Formula  Symmetry  Method  Result
YAu₂Si₂  I4/mmm, tetragonal  ML-r²SCAN  mean linear thermal expansion at 300 K 14.3 ppm/K
CaTi(AlO₃)₂  R-3, rhombohedral  ML-r²SCAN, quasi-harmonic to first order  mean linear thermal expansion at 300 K by r2SCAN 7.6 10⁻⁶/K
lutetium scandium oxide  R-3, rhombohedral  ML-r²SCAN, quasi-harmonic to first order  mean linear thermal expansion at 300 K by r2SCAN 6.3 10⁻⁶/K
Cs₃Rb₃Sr₄Zn₂S₉  P1, triclinic  ML-r²SCAN+rVV10, quasi-harmonic to first order  mean linear thermal expansion at 300 K by r2SCAN 18.2 10⁻⁶/K
BaF2  Fm-3m  ML-r²SCAN  mean linear thermal expansion at 300 K 17.9 ppm/K
iron diboride  R-3m, rhombohedral  ML-r²SCAN, quasi-harmonic to first order  mean linear thermal expansion at 300 K by r2SCAN 6.2 10⁻⁶/K
Al₉Si₄Sn₃  P-4m2, tetragonal  ML-r²SCAN  mean linear thermal expansion at 300 K 9.6 ppm/K
BaAl₄Pa₂O₁₂  I4/m, tetragonal  ML-r²SCAN  mean linear thermal expansion at 300 K 6.7 ppm/K
Sn7Zn10  Cmce  ML-r²SCAN, quasi-harmonic to first order  mean linear thermal expansion at 300 K by r2SCAN 18.7 10⁻⁶/K
Nb₅NiIr₄Au₂  R-3c, rhombohedral  ML-r²SCAN, quasi-harmonic to first order  mean linear thermal expansion at 300 K by r2SCAN 8.0 10⁻⁶/K
Mg₂GaSn₃  Cmce, orthorhombic  ML-r²SCAN, quasi-harmonic to first order  mean linear thermal expansion at 300 K by r2SCAN 20.7 10⁻⁶/K
iron disilicide  P4/mmm, tetragonal  ML-r²SCAN  mean linear thermal expansion at 300 K 8.1 ppm/K
MnGa₃  R3m, rhombohedral  ML-r²SCAN  mean linear thermal expansion at 300 K 21.1 ppm/K
TaGa₃Mo₃O₁₆  P3, trigonal  ML-r²SCAN  mean linear thermal expansion at 300 K 10.5 ppm/K
Cu₂Sr₆Zn₃Si₂  I-43m, cubic  ML-r²SCAN, quasi-harmonic to first order  mean linear thermal expansion at 300 K by r2SCAN 17.3 10⁻⁶/K
Ac₂₈La₄TeAs₂₄Se₇  C2/m, monoclinic  ML-r²SCAN, quasi-harmonic to first order  mean linear thermal expansion at 300 K by r2SCAN 10.0 10⁻⁶/K